Source of all values: a machine-learned model estimating the named method's output, not calculations or measurements. Some random noise has been added.

In this work, the bulk-to-interface segregation energy for the Pd2B/Si(001) heterointerface hosting one H atom in an interstitial position (remark: an idealized interface) at the ML-estimated r2SCAN level is -0.81 eV.
ML-estimated r2SCAN | an interface between Zr (hcp) and Ge(001) containing a single In atom replacing Ge (remark: an idealized interface) | dopant segregation energy | -1.15 eV
When the amorphous La0.8Si0.2O1.6/Si(001) interface with the Fe_i defect (remark: an idealized interface; a learned potential made the glass) is treated with ML-estimated r2SCAN, the segregation energy (best interface site versus semiconductor bulk, negative values favour pile-up) is -0.6 eV.
The entry for an interface between Hf3Ge2 and Si(001) containing interstitial Li (remark: an idealized interface) records the ML-estimated r2SCAN minimum segregation energy (interface minus semiconductor interior, at the most favourable site) as 0.0 eV.
For the N_i defect at the PdSi (MnP type)/Si(110) interface (remark: an idealized interface), we find the ML-estimated r2SCAN segregation energy (best interface site versus semiconductor bulk, negative values favour pile-up) to be about -1.18 eV.
As for P on a host lattice site sitting between the Er3Si5 film and the Ge(001) surface (remark: an idealized interface), the interface segregation energy (referenced to the dopant inside the semiconductor, negative if the best interface site attracts it) with ML-estimated r2SCAN comes out at -1.39 eV.
Based on ML-estimated r2SCAN, the solute segregation energy (energy with the dopant at its preferred interface site less that with it in the semiconductor) for an interface between NiSi2 and Ge(111) containing the H interstitial (remark: an idealized interface) is estimated at -0.8 eV.
For a system consisting of Zn on the Si sublattice at the interface that Si(001) forms with ZrGe2 (C49) (remark: an idealized interface), the ML-estimated r2SCAN segregation energy is -1.53 eV.
